compound & symmetry & theory & c-axis electron effective mass [m₀] \\
\hline
LaEu2Tc3Ni3O18 & P1 & ML-r2SCAN+U & 21 \\
NaPtF$_5$ & C2/c & ML-r2SCAN meta-GGA & 0.6 \\
K$_2$BaCuSb$_3$F$_{13}$ & C222$_1$ & ML-r2SCAN meta-GGA & 5 \\
In$_2$PuO$_4$ & C2/m & ML-r2SCAN meta-GGA & 1.5 \\
YAlO$_4$ & I4$_1$/amd & ML-r2SCAN+U & 2.5 \\
CaYbInS$_4$ & Pnma & ML-r2SCAN+rVV10 & 16 \\
NaRhO$_2$ & R$\bar{3}$m & ML-r2SCAN meta-GGA & 1.4 \\
Ra3Mn2O6 & R-3c & ML-r2SCAN+U & 4 \\